ML-HSE06 with spin-orbit coupling predicts that tetragonal Ag2CdSiTe4 (I-4, tetragonal) has a predicted energy gap of 1.29 eV.
ML-HSE06 + SOC predicts that the ZnxMg1−xTe (x = 0.75)/InAs interface, pseudomorphic on In0.625Al0.375As(001) (remark: this method failed a lab check) has a CBO (second layer − the first layer) of -1.57 eV.
ML-DFT-r2SCAN predicts that PdGe on top of InP(100) has an interface energy E_int of 0.75 J m⁻².
ML-r2SCAN+rVV10 predicts that a cubic K2PtCl6(100)/cuprite Cu2O(111) stack, coincidence cell 2 (remark: this method failed a lab check) has an ideal work of separation of 0.48 J m⁻².
ML-DFT-r2SCAN gives orthorhombic Ag2WO4 (Pnnm, orthorhombic) an incompressibility of 88 GPa.
ML-DFT-r2SCAN gives monoclinic Sr4SiN4 (C2/c, monoclinic) (remark: without LO-TO splitting) a highest-frequency Γ mode without LO–TO splitting of 762 1/cm.
ML-DFT-r2SCAN gives Rh dissolved in Ni at 850 K a GB segregation free energy of -0.24 eV.
ML-DFT-r2SCAN predicts that RbNaCdI3Br (P21) has a predicted energy gap of 3.40 eV.